## AlIn3H8C16Se8S4 in P-1, (10-1) surface
ML-r2SCAN results
valence band maximum below the vacuum level: 5.40 eV

## Sn2TeS6 in P-31m, (0001) surface
ML-r2SCAN results
valence band maximum below the vacuum level: 6.55 eV